Estimated by a model fitted to DFT

At the surrogate r²SCAN level, interstitial Co diffusion in cuprite cuprous oxide (Pn-3m, cubic) (+2 charge state) shows a migration barrier of 0.55 eV.
At the estimated HSE06 level, a Ge–F defect pair (Ge_C–F_i) in diamond (carbon) shows an E_bind (Ge_C[0] + F_i[-] + h⁺ -> (Ge_C–F_i)[0], isolated defects minus complex) of 0.41 eV.
At the ML-estimated HSE06 level, Cl on O's site next to Ge on Zn's site in wurtzite ZnO (P63mc) (remark: shallow levels aren't counted) shows a transition level (3+/+) below E_c of 0.82 eV.
According to ML-estimated HSE06, a Nb–P defect pair (NbGa–PGa) in IGZO (P2/m, monoclinic) (an ordered alloy) has an E_bind (Nb_Ga[2+] + P_Ga[0] -> (Nb_Ga–P_Ga)[2+], isolated defects minus complex) of 0.48 eV.
At the ML-HSE06 level, a Re–vacancy defect pair (ReAl–VN) in aluminum nitride shows an E_bind (Re_Al[+] + V_N[+] -> (Re_Al–V_N)[2+], isolated defects minus complex) of 0.18 eV.
At the ML-predicted r²SCAN level, interstitial Cd diffusion in bixbyite yttrium oxide (Ia-3, cubic) (neutral) shows a migration barrier of 0.68 eV.
At the surrogate r²SCAN level, interstitial Ge diffusion in zincblende zinc sulfide (F-43m, cubic) (+2 charge state) shows a migration barrier of 0.93 eV.
According to surrogate HSE06, a Na–Ni defect pair (Na_Mg–Ni_i) in magnesium oxide (remark: shallow levels aren't counted) has a donor level (+/0) above E_v of 2.71 eV.